Machine-learning estimates, not calculations

Q: What does surrogate r²SCAN+rVV10 give for Pbcn V2C(110) on R-3m PdCoO2(01-12)?
A: The separation work is 4.26 J/m².